None of the values below was calculated or measured; each is a machine-learned estimate of what the named method would yield. Some random noise has been added.

Note that the ML-predicted HSE06 pair binding energy (neutral charge states, negative if unbound) for Se on a host lattice site in the first coordination shell of Mg at a site normally held by Si in silicon is 2.8 eV.
Entry for a pair of adjacent defects in germanium comprising the Y_Ge substitutional defect and a substitutional H atom (remark: all defects neutral): ML-predicted HSE06 pair binding energy = 2.71 eV.
Within the ML-predicted HSE06 approximation, the defect-pair binding energy (all species neutral, positive for attraction) for SiGe (F-43m) with a single Ru atom replacing Ge sitting right next to the Ru_i defect takes the value 1.7 eV.
The ML-predicted HSE06 result for the attachment energy (one extra neutral interstitial joining a neutral cluster, positive if bound) of the complex formed when the Hf interstitial joins a vacancy decorated with three In on adjacent substitutional sites in Si (Fd-3m) is 1.29 eV.
With ML-predicted HSE06, the defect-defect binding energy for interstitial H next to one Nb atom in an interstitial position in Si (remark: all defects neutral) is 1.3 eV.
Evaluating the association energy (energy released on pairing, with all species neutral) for a single Cr interstitial adjacent to substitutional Br on the Si site in SiGe, ordered as zinc blende (the real alloy is random) with ML-predicted HSE06 gives about 1.67 eV.
The ML-predicted HSE06 prediction for the binding energy (energy released when two neutral defects form a neutral pair) of a complex of Ga on the Si sublattice and substitutional Re on the Ge site at nearest-neighbour separation in SiGe, ordered as zinc blende (the real alloy is random) is about 0.2 eV.
